Sn₁₀Sc₁₁ [I4/mmm, tetragonal] by ML-r2SCAN meta-GGA => Poisson ratio (ν) 0.256